Values estimated by a neural network for materials that may not exist

ML-r2SCAN with HSE06 band edges gives a Sc5Sn3 contact on Cd2SeTe (110) (remark: this method failed a lab check) an electron barrier of -0.35 eV.
ML-r2SCAN with HSE06 band edges predicts that a FeNi contact on GaN (000-1) (remark: this method failed a lab check) has an electron barrier of 1.09 eV.
ML-r2SCAN with HSE06 band edges predicts that a PtCoO2 contact on AlGaSb2 (110) (remark: this method failed a lab check) has an electron barrier of 0.54 eV.
ML-r2SCAN with HSE06 band edges gives a ScRh contact on Si (111), with Ga segregation (remark: this method failed a lab check) an electron barrier of 0.43 eV.
ML-r2SCAN with HSE06 band edges gives an ErAu contact on α-Ga2O3 (0001) (remark: this method failed a lab check; 4f levels left out) an electron barrier of -0.04 eV.
ML-r2SCAN with HSE06 band edges gives Ir on β-Ga2O3(010) (remark: this method failed a lab check) an electron barrier of 1.15 eV.
ML-r2SCAN with HSE06 band edges predicts that a BeCu contact on InAlP2 (001) (remark: this method failed a lab check) has an electron barrier of 1.10 eV.
ML-r2SCAN with HSE06 band edges predicts that a ScGa contact on c-BN (110) (remark: this method failed a lab check) has an electron barrier of 3.01 eV.
ML-r2SCAN with HSE06 band edges gives a MoPt2Si3 contact on ZnO (0001) (remark: this method failed a lab check) an electron barrier of -0.69 eV.
ML-r2SCAN with HSE06 band edges predicts that a RhSb contact on InGaP2 (110) (remark: this method failed a lab check) has an electron barrier of 0.94 eV.
ML-r2SCAN with HSE06 band edges predicts that Zr2Cu on H-terminated diamond(111) (remark: this method failed a lab check) has an electron barrier of 4.30 eV.
ML-r2SCAN with HSE06 band edges gives a ZrZn contact on AlN (000-1) (remark: this method failed a lab check) an electron barrier of 1.95 eV.
ML-r2SCAN with HSE06 band edges gives Ta2B on diamond(001) (remark: this method failed a lab check) an electron barrier of 3.98 eV.
ML-r2SCAN with HSE06 band edges gives ZrN on GaN(10-10) (remark: this method failed a lab check) an electron barrier of 0.53 eV.
ML-r2SCAN with HSE06 band edges predicts that NbNi3 on CdS(0001) (remark: this method failed a lab check) has an electron barrier of -0.05 eV.
ML-r2SCAN with HSE06 band edges predicts that a Mg2Y contact on H-terminated diamond (001) (remark: this method failed a lab check) has an electron barrier of 4.42 eV.
ML-r2SCAN with HSE06 band edges predicts that Zr2Si on InGaP2(110) (remark: this method failed a lab check) has an electron barrier of 0.77 eV.
ML-r2SCAN with HSE06 band edges predicts that a HfGa3 contact on CdTe (001) (remark: this method failed a lab check) has an electron barrier of 0.37 eV.
ML-r2SCAN with HSE06 band edges gives a Mo5Si3 contact on SiGe (110) (remark: this method failed a lab check) an electron barrier of 0.67 eV.
ML-r2SCAN with HSE06 band edges predicts that a Ti3Ga contact on 4H-SiC (0001) (remark: this method failed a lab check) has an electron barrier of 0.96 eV.
ML-r2SCAN with HSE06 band edges gives a CoGa3 contact on AlN (10-10) (remark: this method failed a lab check) an electron barrier of 2.67 eV.
ML-r2SCAN with HSE06 band edges predicts that a Nb3Os contact on H-terminated diamond (001) (remark: this method failed a lab check) has an electron barrier of 4.43 eV.
ML-r2SCAN with HSE06 band edges gives a RuGa contact on Si (111) (remark: this method failed a lab check) an electron barrier of 0.64 eV.
ML-r2SCAN with HSE06 band edges gives a HfB2 contact on CdSe (000-1) (remark: this method failed a lab check) an electron barrier of 0.04 eV.